LaNiGe2 (Cmcm), (131) surface; ML-DFT (r2SCAN); r²SCAN ΔE$_{ads}$(C): 2.96 eV
PbO2 (P42/mnm), (110) surface; ML-RPBE; H adsorption energy (RPBE): -1.77 eV